Task: estimate the ML-r²SCAN+rVV10 result for Hf3Te2 in #139.
Answer: stiffness matrix element C11 168 GPa

Task: estimate the ML-r²SCAN result for Rh2Ba2Y in #127.
Answer: stiffness matrix element C11 67 GPa

Task: estimate the ML-r²SCAN result for Pt3NiSr2Si4 in #115.
Answer: stiffness matrix element C11 193 GPa

Task: estimate the ML-r²SCAN result for Ti3Ga2C2 in R-3m.
Answer: stiffness matrix element C11 308 GPa

Task: estimate the ML-r²SCAN+rVV10 result for ZnMg4O5 in #15.
Answer: stiffness matrix element C11 339 GPa

Q: What does ML-r²SCAN give for Pt3Zn in Pm-3m?
A: The stiffness matrix element C11 is 293 GPa.

Task: estimate the ML-r²SCAN result for Be7HgTe8 in #1.
Answer: stiffness matrix element C11 106 GPa

Task: estimate the ML-r²SCAN result for Ra2Zn3Pd7O14 in C2/m.
Answer: stiffness matrix element C11 201 GPa

Q: What does ML-r²SCAN give for Al4Li4Sr3 in #217?
A: The stiffness matrix element C11 is 46 GPa.

Task: estimate the ML-r²SCAN result for Sc4C2PdS in #187.
Answer: stiffness matrix element C11 221 GPa

Task: estimate the ML-r²SCAN result for CrNb6Mn3O2 in #83.
Answer: stiffness matrix element C11 294 GPa

Task: estimate the ML-r²SCAN+rVV10 result for Nb6La6Te9O5 in #12.
Answer: stiffness matrix element C11 122 GPa

Q: What does ML-r²SCAN+rVV10 give for IrGaBa2Si2 in #115?
A: The stiffness matrix element C11 is 106 GPa.

Task: estimate the ML-r²SCAN+rVV10 result for Rb6TaNbTe8 in P4mm.
Answer: stiffness matrix element C11 26 GPa

Task: estimate the ML-r²SCAN result for Sn3SrO4 in #190.
Answer: stiffness matrix element C11 49 GPa

Task: estimate the ML-r²SCAN result for Sn4PtNi2 in #166.
Answer: stiffness matrix element C11 180 GPa